{"formula": "tetragonal Ga4BeLiAs5", "sg": "I-4", "case": "at a temperature of 300 K", "xc": "ML-DFT (r2SCAN)", "lattice thermal conductivity without isotope scattering [W/(m·K)]": 21.1}
{"formula": "orthorhombic TiLi2S3", "sg": "Fddd", "case": "at a temperature of 300 K", "xc": "ML-DFT (r2SCAN)", "lattice thermal conductivity without isotope scattering [W/(m·K)]": 2.18}
{"formula": "orthorhombic AuCoCrO4", "sg": "Imma", "case": "at a temperature of 300 K", "xc": "ML-r2SCAN+U", "lattice thermal conductivity without isotope scattering [W/(m·K)]": 13.4}
{"formula": "Hg4AmCu3O9", "sg": "C2", "case": "at 300 K", "xc": "ML-DFT (r2SCAN)", "lattice thermal conductivity without isotope scattering [W/(m·K)]": 3.6}
{"formula": "orthorhombic HgErCsSe3", "sg": "Cmcm", "case": "at a temperature of 300 K", "xc": "ML-r2SCAN+rVV10", "lattice thermal conductivity without isotope scattering [W/(m·K)]": 0.96}
{"formula": "rhombohedral MnNiO3", "sg": "R-3", "case": "at a temperature of 300 K", "xc": "ML-r2SCAN+U", "lattice thermal conductivity without isotope scattering [W/(m·K)]": 25.1}
{"formula": "tetragonal TbOBr", "sg": "P4/nmm", "xc": "ML-DFT (r2SCAN)", "κ_L (avg., isotopically pure, 300 K, r2SCAN-BTE) [W/(m·K)]": 6.0}
{"formula": "triclinic Ca7Mg2F18", "sg": "P-1", "xc": "ML-DFT (r2SCAN)", "κ_L (avg., isotopically pure, 300 K, r2SCAN-BTE) [W/(m·K)]": 2.66}